These calculated values have been blurred a little, so none is exact.

When Ti on AlP(001) (remark: this method failed a lab check: a barrier's change between two contacts on one III–V crystal; this method failed a lab check: a barrier's change between two nitrides or other such compounds on Si or Ge) is treated with approximate r2SCAN with HSE06 band edges, the hole barrier height is about 1.54 eV.
At the approximate r2SCAN level, the energy of segregation to the interface from within GaN for the Sn-on-Al or Sn-on-Ga substitutional defect at the interface of AlN on (0001) GaN (sheet concentration of 2.85×10¹⁴ atoms/cm²) is about 0.2 eV.
Based on approximate HSE06, the energy of segregation to the interface from within GaAs for Te in place of As at the interface of AlAs on GaAs(001) (1.56×10¹⁴ per cm²) is estimated at about 0.0 eV.
In the approximate PBE0 description of H at an interstitial site next to H at an interstitial site in zircon-type ZrSiO4, the (0/2-) CTL above the VBM is 6.0 eV.
Property: activation energy of diffusion; system: Ag-vacancy-assisted migration of Ag-site Cr in Ag; approximate r2SCAN value: 1.57 eV.
The predicted complex binding energy (positive if bound) for Fermi energy at mid-gap for F on O's site next to a vacancy of O in monoclinic HfO2 (P21/c), using approximate HSE06, is about -0.46 eV.
When Be incorporated on Ge or Si sites at the boundary between the Si0.5Ge0.5 layer and the underlying Si(111) (sheet concentration of 1.95×10¹⁴ atoms/cm²) (remark: the alloy is an ordered stand-in) is treated with approximate HSE06, the energy of segregation to the interface from within Si0.5Ge0.5 is 0.02 eV.
If you need the (2+/0) CTL above the VBM for a Hf vacancy next to substitutional Ti on the Hf site in ferroelectric orthorhombic HfO2 (remark: Ti_Hf–v_Hf(+2) can rearrange into a lower defect; the host may rearrange around Ti_Hf–v_Hf(+2); the host may rearrange around Ti_Hf–v_Hf(0); Ti_Hf–v_Hf can rearrange into a lower defect), approximate HSE06 gives 0.81 eV.
We consider Si-site P at the junction of amorphous Ni0.50Si0.50 with Si (sample no. 3, layer 1, site no. 4, local environment: 1 Ni, 4 Si), for which the approximate r2SCAN (Ansatz, on VASP's structure) bulk-to-site segregation energy is -0.7 eV.
